# Approximate values from a learned model for materials that may not exist (not first-principles results)

ML-DFT (r2SCAN) run on amorphous As44Cu9Al5Se42 (remark: a learned potential made the glass) finished: DC dielectric constant = 13.7
ML-DFT (r2SCAN) run on glassy 79Ta2O5–11La2O3–10Al2O3 (mol%) (remark: a learned potential made the glass) finished: DC dielectric constant = 17.8
ML-DFT (r2SCAN) run on glassy Si0.78B0.12Al0.1O1.569N0.214 (remark: a learned potential made the glass) finished: DC dielectric constant = 4.37
ML-DFT (r2SCAN) run on glassy Al0.88Ti0.12O0.259N0.867 (remark: a learned potential made the glass) finished: DC dielectric constant = 12.0
ML-DFT (r2SCAN) run on glassy 82.6TeO2–8.7Nb2O5–8.7SiO2 (mol%) (remark: a learned potential made the glass) finished: DC dielectric constant = 22.5
ML-DFT (r2SCAN) run on amorphous C40H33B19Si8 at 1.950 g/cm³ (remark: a learned potential made the glass) finished: DC dielectric constant = 7.09
ML-DFT (r2SCAN) run on amorphous Si78La12B10 oxide (remark: a learned potential made the glass) finished: DC dielectric constant = 5.58
ML-DFT (r2SCAN) run on glassy Ge19As74Sb7 (remark: a learned potential made the glass) finished: DC dielectric constant = 19.0
ML-DFT (r2SCAN) run on glassy 55.6SnO2–23.5In2O3–21ZnO (mol%) (remark: a learned potential made the glass) finished: DC dielectric constant = 15.4
ML-DFT (r2SCAN) run on amorphous Zr71Hf22Ba7 oxynitride with 25% N (remark: a learned potential made the glass) finished: DC dielectric constant = 24.5
ML-DFT (r2SCAN) run on amorphous Hf61Ga39 oxynitride with 35% N (remark: a learned potential made the glass) finished: DC dielectric constant = 19.2
ML-DFT (r2SCAN) run on glassy 49.3Al2O3–41.8TiO2–9CaO (mol%) (remark: a learned potential made the glass) finished: DC dielectric constant = 13.1
ML-DFT (r2SCAN) run on glassy 61.3Ta2O5–24.2SrO–14.5MgO (mol%) (remark: a learned potential made the glass) finished: DC dielectric constant = 17.3
ML-DFT (r2SCAN) run on glassy In82B12N6 (ρ = 2.337 g/cm³) (remark: a learned potential made the glass) finished: DC dielectric constant = 22.6
ML-DFT (r2SCAN) run on amorphous Si63H37 at 2.218 g/cm³ (remark: a learned potential made the glass) finished: DC dielectric constant = 13.3
ML-DFT (r2SCAN) run on glassy 94.2Nb2O5–5.8ZnO (mol%) (remark: a learned potential made the glass) finished: DC dielectric constant = 24.4
ML-DFT (r2SCAN) run on glassy Si54N31C15 (ρ = 2.552 g/cm³) (remark: a learned potential made the glass) finished: DC dielectric constant = 11.5
ML-DFT (r2SCAN) run on amorphous Al47La37Zr16 oxide (remark: a learned potential made the glass) finished: DC dielectric constant = 17.4
ML-DFT (r2SCAN) run on amorphous N62Si38 at 2.627 g/cm³ (remark: a learned potential made the glass) finished: DC dielectric constant = 7.7
ML-DFT (r2SCAN) run on glassy La22Zr10Te68 (remark: a learned potential made the glass) finished: DC dielectric constant = 25.2
ML-DFT (r2SCAN) run on amorphous Y45Hf34Ge21 oxide (remark: a learned potential made the glass) finished: DC dielectric constant = 16.6
ML-DFT (r2SCAN) run on glassy Si0.55Ca0.29Ge0.16O1.265N0.297 (remark: a learned potential made the glass) finished: DC dielectric constant = 8.2
ML-DFT (r2SCAN) run on amorphous Sn50Ga38Si12 oxide (remark: a learned potential made the glass) finished: DC dielectric constant = 12.2
ML-DFT (r2SCAN) run on glassy Si23S52Te25 (remark: a learned potential made the glass) finished: DC dielectric constant = 8.1
ML-DFT (r2SCAN) run on amorphous In50Ga39Sn11 oxide (remark: a learned potential made the glass) finished: DC dielectric constant = 14.4
ML-DFT (r2SCAN) run on glassy Si0.62Mg0.21Sr0.12Ti0.05O1.256N0.276 (remark: a learned potential made the glass) finished: DC dielectric constant = 8.0
ML-DFT (r2SCAN) run on amorphous La54Hf40Al6 oxide (remark: a learned potential made the glass) finished: DC dielectric constant = 22.1
ML-DFT (r2SCAN) run on glassy 55SiO2–17Al2O3–28.1MgO (mol%) (remark: a learned potential made the glass) finished: DC dielectric constant = 6.39
ML-DFT (r2SCAN) run on glassy Zr0.76Al0.24O1.462N0.279 (remark: a learned potential made the glass) finished: DC dielectric constant = 22.2
ML-DFT (r2SCAN) run on glassy 82.4TiO2–13.5Ta2O5–4.1Lu2O3 (mol%) (remark: a learned potential made the glass) finished: DC dielectric constant = 26.2
ML-DFT (r2SCAN) run on glassy 28.6La2O3–42.9SiO2–14.3Y2O3–14.3SrO (mol%) (remark: a learned potential made the glass) finished: DC dielectric constant = 16.3
ML-DFT (r2SCAN) run on glassy Hf0.53Al0.47O1.465N0.2 (remark: a learned potential made the glass) finished: DC dielectric constant = 15.2